Estimated by a model fitted to DFT

Q: What does ML-predicted HSE06 give for the Ca_Zr-Mn_Zr pair in monoclinic ZrO2 (space group P21/c)?
A: The binding energy associated with Ca_Zr(0) + Mn_Zr(+2) → Ca_Zr–Mn_Zr(+2) is 0.5 eV.

Task: estimate the surrogate HSE06 result for a complex of a Mg_Ga substitution and a Cl_i interstitial in wurtzite GaN (space group P63mc).
Answer: binding energy at E_F = mid-gap 1.13 eV

Q: What does ML-estimated r2SCAN give for the 0 state of interstitially diffusing Ge in Sc2O3 (bixbyite)?
A: The activation energy for migration is 1.15 eV.

Task: estimate the ML-predicted HSE06 result for the As_La-Sn_La pair in hexagonal La2O3 (remark: shallow levels aren't counted).
Answer: energy of the -5/-7 transition below the conduction band bottom 0.02 eV

Q: What does surrogate HSE06 give for interstitial Na beside a Ga_Si substitution in beta-Si3N4 (space group P63/m)?
A: The energy released by the reaction Ga_Si(-1) + Na_i(+1) → Ga_Si–Na_i(0) is 0.78 eV.

Task: estimate the ML-estimated HSE06 result for the 1NN complex of substitutional Te on the O site with Cl occupying one O site in quartz-type GeO2 (remark: shallow levels aren't counted).
Answer: ε(+2/+1) − E_V 1.31 eV

Q: What does ML-r2SCAN give for vacancy-assisted As on O sites (with V_O) [-1] in MgO (rock-salt)?
A: The migration barrier is 4.69 eV.

Q: What does ML-HSE06 give for the Cu_i-K_i complex in bulk 2H-WS2 (remark: shallow levels aren't counted)?
A: The location of ε(+1/0) above the valence band edge is 0.9 eV.

Q: What does ML-predicted HSE06 give for Ge on Ga's site next to Si on As's site in cubic GaAs?
A: The binding energy (positive if they attract) (Fermi level at the conduction band's bottom) is 0.58 eV.

Task: estimate the surrogate HSE06 result for Y on Al's site next to interstitial Li in α-Al2O3 (space group R-3c).
Answer: binding energy of the neutral pair 0.52 eV

Task: estimate the ML-estimated HSE06 result for the Al-on-B substitution adjacent to substitutional Lu on the B site in h-BN (space group P63/mmc) (remark: shallow levels aren't counted).
Answer: transition level below conduction band (0/-1) 0.83 eV

Q: What does surrogate HSE06 give for substitutional gallium on the strontium sublattice next to a vacancy on the strontium site in tetragonal SrTiO3?
A: The binding energy of the +1 complex is 0.24 eV.

Task: estimate the ML-HSE06 result for Cr at an interstitial site and the Mg_Zn substitutional defect side by side in zinc-blende ZnS.
Answer: pair binding energy (Mg_Zn(0) + Cr_i(+1) → Mg_Zn–Cr_i(+1)) 0.16 eV

Q: What does estimated HSE06 give for B on Hf's site next to P on Hf's site in monoclinic HfO2 (space group P21/c) (remark: shallow levels aren't counted)?
A: The -4/-5 charge-state transition energy above the VBM is 5.67 eV.

Task: estimate the ML-predicted HSE06 result for a copper atom occupying an indium site next to zinc at an indium site in cubic In2O3.
Answer: association energy for Cu_In(0) + Zn_In(+1) → Cu_In–Zn_In(+1) 0.87 eV

Q: What does surrogate HSE06 give for the Co_i defect with Na at a site normally held by Sn as its nearest neighbour in rutile SnO2?
A: The reaction energy gain for Na_Sn(0) + Co_i(+2) → Na_Sn–Co_i(+2) is 2.64 eV.

Q: What does ML-estimated HSE06 give for a single O vacancy directly beside a single Sn atom replacing Si in alpha-quartz SiO2 (space group P3221)?
A: The binding energy (positive if they attract) (Sn_Si(0) + v_O(0) → Sn_Si–v_O(0)) is 1.89 eV.

Q: What does estimated HSE06 give for a nearest-neighbor pair of a Na interstitial and substitutional Ca on the Hf sublattice in HfZrO4 (space group Pc) (an ordered alloy)?
A: The complex binding energy, Ca_Hf(-2) + Na_i(+1) → Ca_Hf–Na_i(-1) is 0.57 eV.

Q: What does estimated HSE06 give for the Pt_Si-Cr_i pair in diamond cubic Si?
A: The binding energy (positive if they attract) (Pt_Si(0) + Cr_i(+1) → Pt_Si–Cr_i(+1)) is 0.85 eV.

Task: estimate the ML-estimated HSE06 result for interstitially diffusing Cd, q = +2 in Y2O3 (bixbyite).
Answer: migration barrier 0.99 eV

Task: estimate the ML-r2SCAN result for the interstitial Bi atom [+1] in CdTe (zinc-blende).
Answer: migration barrier 0.78 eV

Task: estimate the ML-HSE06 result for a lutetium atom occupying a tungsten site paired with a niobium atom occupying a tungsten site in 2H-WSe2 (space group P63/mmc).
Answer: binding energy of the pair in charge state -2 -0.47 eV

Q: What does surrogate HSE06 give for the Hf_Al-Ni_Al complex in wurtzite AlN (space group P63mc)?
A: The binding energy for E_F pinned at the conduction band's bottom is 0.77 eV.

Q: What does ML-estimated HSE06 give for a nearest-neighbor pair of an iron interstitial and zirconium substituting for zinc in wurtzite ZnO?
A: The binding energy (positive if they attract) (between neutral defects) is 0.08 eV.

Q: What does ML-predicted HSE06 give for the Sc_Si-N_i complex in 4H-SiC (space group P63mc) (remark: shallow levels aren't counted)?
A: The E(-1/-2) − E_VBM is 2.47 eV.

Task: estimate the ML-predicted HSE06 result for interstitial Na immediately neighbouring one P atom in place of a host C atom in C (space group Fd-3m).
Answer: binding energy for all-neutral constituents 1.39 eV

Task: estimate the estimated HSE06 result for Ru substituting for Ge paired with substitutional Sb on the Ge sublattice in diamond-cubic Ge (space group Fd-3m) (remark: shallow levels aren't counted).
Answer: transition level above valence band (+2/+1) 0.17 eV

Q: What does ML-predicted HSE06 give for the 1NN complex of one Ti atom in place of a host Ga atom with an interstitial Li atom in zinc-blende GaP (space group F-43m)?
A: The binding energy (positive if they attract) (Fermi level at the conduction band's bottom) is 0.64 eV.

Q: What does surrogate r2SCAN give for Ag substituting C and migrating via a C vacancy in TaC (rock-salt)?
A: The energy barrier for diffusion (excluding formation) is 4.2 eV.

Task: estimate the surrogate r2SCAN result for Ge migration by the interstitial mechanism in YF3 (space group Pnma) (orthorhombic, charge 0).
Answer: energy barrier for diffusion (excluding formation) 0.73 eV

Task: estimate the ML-estimated HSE06 result for the Li_Ga-Cr_i pair in β-Ga2O3 (space group C2/m) (remark: shallow levels aren't counted).
Answer: (+3/+2) level measured from the valence band maximum 0.39 eV

Task: estimate the ML-HSE06 result for the nearest-neighbour configuration of Mn at a site normally held by In and the V_In defect in InGaZnO4 (space group P2/m) (an ordered alloy) (remark: shallow levels aren't counted).
Answer: -1/-2 thermodynamic level (from VBM) 1.39 eV